Predictions of a model fitted to DFT for known or invented materials.

ML-r2SCAN run on AlGaN₂(000-1) contacted by CaAu₅ finished: γ_int = 1.12 J/m2